Predictions of a model fitted to DFT (not simulated directly).

ML-DFT-r2SCAN run on cubic Ba4Sr6Ni3H18Pd6 (space group Fm-3m) finished: estimated energy band gap = 0.00 eV